Predictions of a model fitted to DFT for possibly hypothetical materials (not simulated directly)

We ran ML-r2SCAN on Ho3AuSiS7 (P63) and found that its density of states effective mass of holes is 2.5 m₀. When GaKSiO4 (No. 82) is calculated with ML-r2SCAN, the density of states effective mass of holes is 14 m₀. When GaCsSe2 (No. 15) is calculated with ML-r2SCAN+rVV10, the density of states effective mass of holes is 3.6 m₀. When YCuSrSe3 (No. 11) is calculated with ML-r2SCAN+rVV10, the density of states effective mass of holes is 2.0 m₀. When BiLa4O4I (No. 12) is calculated with ML-r2SCAN, the density of states effective mass of holes is 1.9 m₀. We ran ML-r2SCAN+U+rVV10 on MnNa3K3Cl8 (No. 139) and found that its density of states effective mass of holes is 6 m₀. We ran ML-r2SCAN+rVV10 on BeSb2 (No. 138) and found that its density of states effective mass of holes is 0.8 m₀. When Sb14H28In3Br6O20P4 (No. 2) is calculated with ML-r2SCAN+rVV10, the density of states effective mass of holes is 4 m₀. We ran ML-r2SCAN on Er3PrS6 (No. 11) and found that its density of states effective mass of holes is 0.9 m₀. When Mo2SrRb2O8 (No. 166) is calculated with ML-r2SCAN, the density of states effective mass of holes is 11 m₀. We ran ML-r2SCAN+U on trirutile Ta2CuO6 and found that its density of states effective mass of holes is 7 m₀. We ran ML-r2SCAN on CuBiIO6 (No. 5) and found that its density of states effective mass of holes is 7 m₀. We ran ML-r2SCAN+rVV10 on PbS2 (No. 58) and found that its density of states effective mass of holes is 0.5 m₀. When Sr2Ge5N8 (No. 31) is calculated with ML-r2SCAN, the density of states effective mass of holes is 5 m₀. When K2LiGaO3 (Cmme) is calculated with ML-r2SCAN, the density of states effective mass of holes is 8 m₀. When PuAlBa2O6 (No. 2) is calculated with ML-r2SCAN, the density of states effective mass of holes is 8 m₀. We ran ML-r2SCAN+rVV10 on Sr6AsSb2Cl3 (No. 8) and found that its density of states effective mass of holes is 1.5 m₀. When Tl3RbTe2 (P21/c) is calculated with ML-r2SCAN+rVV10, the density of states effective mass of holes is 1.1 m₀. We ran ML-r2SCAN+rVV10 on In2Cs27I9Br26 (No. 146) and found that its density of states effective mass of holes is 15 m₀. When SrBaSF2 (No. 156) is calculated with ML-r2SCAN, the density of states effective mass of holes is 8 m₀. When LaAcNa2Te4 (No. 10) is calculated with ML-r2SCAN+rVV10, the density of states effective mass of holes is 1.8 m₀. When V2FeYbO8 (No. 119) is calculated with ML-r2SCAN, the density of states effective mass of holes is 10 m₀. When PaNaF6 (No. 166) is calculated with ML-r2SCAN, the density of states effective mass of holes is 7 m₀. When Ti2La2O5S2 (No. 139) is calculated with ML-r2SCAN, the density of states effective mass of holes is 2.4 m₀.